Y4MgP4S [R3m] by ML-r2SCAN+rVV10 → estimated bandgap 0.1 eV
KS8 [P1] by ML-r2SCAN+rVV10 → estimated bandgap 1.7 eV
TlV2SbO8 [Pnma] by ML-r²SCAN → estimated bandgap 3.2 eV
intermetallic LaSrPdCa [F-43m] by ML-r²SCAN → estimated bandgap 0.0 eV